# Machine-learning estimates for known or invented materials (not calculations)

formula; space group; case; functional; remark; result
LaMg2NbN4; Pmn21; Al on Mg's site, in the growth that favours it most; ML-r2SCAN with HSE06 band edges; further charges may be stable; formation energy with Fermi level in mid gap 0.16 eV
zinc pyrovanadate (Zn2V2O7); C2/c; F atom occupying an O lattice site (F(O)), in the growth that favours it most; ML-r2SCAN with HSE06 band edges; further charges may be stable; formation energy with Fermi level in mid gap -0.07 eV
plumbous oxide (PbO); Pbcm; Li interstitial (Li(i)), in the growth that favours it most; ML-r2SCAN+rVV10 with HSE06 band edges; further charges may be stable; formation energy with Fermi level in mid gap 0.76 eV
defect spinel Zn2Ti3O8; -; Nb atom occupying a Ti lattice site (Nb(Ti)); an ML model of the study of a defect (r2SCAN, against HSE06's band edges, with one trapped carrier's self-interaction removed); further charges may be stable; defect's formation energy in mid-gap, under the growth that favours it -0.67 eV
B8SbAs7; F-43m; antisite As on the B sublattice (As(B)), in the growth that favours it most; ML-r2SCAN with HSE06 band edges; further charges may be stable; formation energy with Fermi level in mid gap 3.31 eV
KZr2N3; I4/mmm; Zr-site vacancy (V(Zr)), in the growth that favours it most; ML-r2SCAN with HSE06 band edges; further charges may be stable; formation energy with Fermi level in mid gap 6.32 eV
Sb2WSe8; P1; Sb-site vacancy (V(Sb)), in the growth that favours it most; ML-r2SCAN with HSE06 band edges; further charges may be stable; formation energy with Fermi level in mid gap 0.88 eV
ordered Ta1.8Nb0.2O5; I-4; Ta-site vacancy (V(Ta)), in the growth that favours it most; ML-r2SCAN with HSE06 band edges; further charges may be stable; formation energy with Fermi level in mid gap 5.90 eV
Sr2RaP2; Ibam; Ra interstitial (Ra(i)), in the growth that favours it most; ML-r2SCAN+rVV10 with HSE06 band edges; further charges may be stable; formation energy with Fermi level in mid gap 1.32 eV
Zn2SiO4; Pbca; Ag on Zn's site; an ML model of the study of a defect (r2SCAN, against HSE06's band edges, with one trapped carrier's self-interaction removed); further charges may be stable; defect's formation energy in mid-gap, under the growth that favours it 1.68 eV
RaZnO2; P3_121; Zn interstitial (Zn(i)), in the growth that favours it most; ML-r2SCAN with HSE06 band edges; further charges may be stable; formation energy with Fermi level in mid gap 1.18 eV
KLuMg6Se4S4; P-3m1; Lu-site vacancy (V(Lu)), in the growth that favours it most; ML-r2SCAN with HSE06 band edges; further charges may be stable; formation energy with Fermi level in mid gap 1.66 eV